Approximate values from a learned model for known or invented materials (not first-principles results).

- Ir(La) alloy at 400 K: ML-DFT (r2SCAN) intergranular segregation free energy -2.16 eV
- Ni(Ti) alloy at 800 K: ML-DFT (r2SCAN) intergranular segregation free energy -0.38 eV
- Al(As) alloy at 900 K: ML-DFT (r2SCAN) intergranular segregation free energy -0.46 eV
- Mo(Ti) alloy at 900 K: ML-DFT (r2SCAN) intergranular segregation free energy -0.10 eV